| Formula | Symmetry | System | Method | Remark | Result |
|---|---|---|---|---|---|
| ordered Zn₁.₅Cd₀.₅Br₃F | R-3 | - | ML-r2SCAN0 | without LO-TO splitting | highest phonon wavenumber at q = 0 (without LO–TO splitting) 385 cm-1 |
| amorphous Si94Ni6 oxynitride with 81% N | - | - | ML-r²SCAN | a learned potential made the glass | static dielectric constant ε_0 8 |
| 1L PtSe₂ contacted by Cd (10-10) | - | - | ML-r2SCAN+rVV10 | - | W_ad (unrelaxed) 0.5 J m⁻² |
| Cl₄K₂Mg | Fd-3m | - | ML-HSE06 | - | predicted bandgap 6.2 eV |
| Ge₂₃W₉Ta₅₇Se₁₁ glass | - | - | ML-r2SCAN+rVV10 | a learned potential made the glass | Young's modulus E 138 GPa |
| 1L Sb₂Te₃ contacted by Td-MoTe₂ | - | - | ML-r2SCAN+rVV10 | - | W_ad (unrelaxed) 0.3 J m⁻² |
| B₂FeNiW₂ | Pmn2₁ | (010) slab | ML-r²SCAN | - | adsorption energy E_ads of O at the r2SCAN level -1.5 eV |
| WN (0001) (P-6m2) deposited on As₂SO₆ (001) (P2₁2₁2) | - | - | ML-r2SCAN+rVV10 with HSE06 band edges | this method failed a lab check | n-SBH 3.1 eV |
| AgCeCsSe₃ | P2₁/m | - | ML-r2SCAN+rVV10 | - | hole effective mass 2.4 m_e |
| Ta3Bi | Pm-3n | (221) surface | ML-r²SCAN | - | work function φ 3.9 eV |
| amorphous Hf₀.₅Zr₀.₅O₁.₄₅N₀.₃₆/GaN | - | - | ML-r2SCAN with hybrid band edges | a learned potential made the glass; this method failed a lab check | conduction-edge offset (Hf₀.₅Zr₀.₅O₁.₄₅N₀.₃₆ relative to GaN) 1.0 eV |
| Na2PaCl6 | P21/c | - | ML-HSE06 | - | predicted bandgap 3.4 eV |